a-ZrTiHfYOxNy (Zr:Ti:Hf:Y = 63:22:11:4, O:N = 35:65) by ML-DFT-r2SCAN (remark: a learned potential made the glass) -> static dielectric constant 30.4
a-Zr₀.₉₅Pb₀.₀₅O₁.₉₅ by ML-DFT-r2SCAN (remark: a learned potential made the glass) -> static dielectric constant 24.4
amorphous Si70Ta21Fe9 oxide by ML-DFT-r2SCAN (remark: a learned potential made the glass) -> static dielectric constant 6.01
a-La₀.₈₄Zr₀.₁₆O₁.₅₈ by ML-DFT-r2SCAN (remark: a learned potential made the glass) -> static dielectric constant 26.6
amorphous Si62Ba29La9 oxide by ML-DFT-r2SCAN (remark: a learned potential made the glass) -> static dielectric constant 9.3
amorphous Ge49Te26Se25 by ML-DFT-r2SCAN (remark: a learned potential made the glass) -> static dielectric constant 26.4
a-Mg₀.₆Zn₀.₂₈Zr₀.₁₂O₁.₁₂ by ML-DFT-r2SCAN (remark: a learned potential made the glass) -> static dielectric constant 12.8
a-In₀.₄Zn₀.₂₉Sn₀.₂₇Ge₀.₀₄O₁.₅₁ by ML-DFT-r2SCAN (remark: a learned potential made the glass) -> static dielectric constant 15.1
a-Ge₄₄In₂₂S₁₉Si₁₅ by ML-DFT-r2SCAN (remark: a learned potential made the glass) -> static dielectric constant 24.0
a-AlScSiOxNy (Al:Sc:Si = 51:30:19, O:N = 84:16) by ML-DFT-r2SCAN (remark: a learned potential made the glass) -> static dielectric constant 11.1
a-SiNbAlOxNy (Si:Nb:Al = 49:38:13, O:N = 78:22) by ML-DFT-r2SCAN (remark: a learned potential made the glass) -> static dielectric constant 10.4
a-Si₀.₃₅Li₀.₃₄B₀.₃₁O₁.₃₃₅ by ML-DFT-r2SCAN (remark: a learned potential made the glass) -> static dielectric constant 5.26
amorphous Zn37W29Mo28In6 oxide by ML-DFT-r2SCAN (remark: a learned potential made the glass) -> static dielectric constant 11.3
a-Ti₀.₈₉B₀.₁₁O₁.₉₄₅ by ML-DFT-r2SCAN (remark: a learned potential made the glass) -> static dielectric constant 27.9
a-Sn₀.₅₅In₀.₃₂Ga₀.₁₃O₁.₇₈ by ML-DFT-r2SCAN (remark: a learned potential made the glass) -> static dielectric constant 14.9
a-Ge₂₀Sb₃₅Se₄₅ by ML-DFT-r2SCAN (remark: a learned potential made the glass) -> static dielectric constant 25.1